A fitted model's guesses for materials that may not exist (not calculations).

## W3Mo on amorphous HfSiO4
ML-DFT (r2SCAN) results
remark: a learned potential made the glass
unrelaxed interfacial separation energy per unit area: 1.81 J/m2

## Sr3Ca8Th2W3N16 in C2/m
ML-DFT (r2SCAN) results
electron band mass: 1.07 m_0

## 1L WSSe (S side down) supported on NiTe2
ML-r2SCAN+rVV10 results
unrelaxed separation energy per unit area: 0.29 J/m2

## amorphous 47.6ZrO2·34.9HfO2·5.8Y2O3·11.6TiO2
ML-r2SCAN+rVV10 results
remark: a learned potential made the glass
Young modulus: 138 GPa